A fitted model's guesses for materials that may not exist (not calculations)

formula & functional & remark & Φ$_{Bn}$ [eV] \\
\hline
P63/mmc Cr2AlC(0001) on I41/amd ZrSiO4(110) & ML-r²SCAN+rVV10 with HSE06 band edges & this method failed a lab check & 1.7 \\
PrPt$_2$(100) [Fd$\bar{3}$m] contact on KF(100) [Fm$\bar{3}$m] & ML-r²SCAN+rVV10 with HSE06 band edges & this method failed a lab check; 4f levels left out & 1.3 \\
P63/mmc Ti2GaC(0001) on P-3m1 HfS2(0001) & ML-r²SCAN+rVV10 with HSE06 band edges & this method failed a lab check & 0.2 \\
Ti$_3$AlC(110) [Pm$\bar{3}$m] contact on Ta$_3$N$_5$(001) [Cmcm] & ML-r²SCAN+rVV10 with HSE06 band edges & this method failed a lab check & 0.1 \\
Ta(110) [Im$\bar{3}$m] contact on CuBS$_2$(101) [I$\bar{4}$2d] & ML-r²SCAN+rVV10 with HSE06 band edges & this method failed a lab check & 1.4 \\
Co$_2$FeSi(110) [Fm$\bar{3}$m] contact on RbSmS$_2$(0001) [R$\bar{3}$m] & ML-r²SCAN+rVV10 with HSE06 band edges & this method failed a lab check; 4f levels left out & 2.8 \\
Au(111) [Fm$\bar{3}$m] contact on Er$_2$O$_2$Se(01$\bar{1}$1) [P$\bar{3}$m1] & ML-r²SCAN+rVV10 with HSE06 band edges & this method failed a lab check; 4f levels left out & 1.9 \\
Pm-3m PdCu3(100) on Fm-3m MgO(100) & ML-r²SCAN+rVV10 with HSE06 band edges & this method failed a lab check & 3.6 \\
Ni$_2$Si(001) [Pnma] contact on In$_2$O$_3$(110) [Ia$\bar{3}$] & ML-r²SCAN+rVV10 with HSE06 band edges & this method failed a lab check & -0.3 \\
LaZn$_5$(10$\bar{1}$0) [P6/mmm] contact on MgWO$_4$(110) [P2/c] & ML-r²SCAN+rVV10 with HSE06 band edges & this method failed a lab check & 0.3 \\
Pd$_2$B(101) [Pnnm] contact on Ge$_2$Sb$_2$Te$_5$(0001) [P$\bar{3}$m1] & ML-r²SCAN+rVV10 with HSE06 band edges & this method failed a lab check & 0.1 \\
W$_5$Si$_3$(110) [I4/mcm] contact on BaMg$_2$P$_2$(0001) [P$\bar{3}$m1] & ML-r²SCAN+rVV10 with HSE06 band edges & this method failed a lab check & 0.2 \\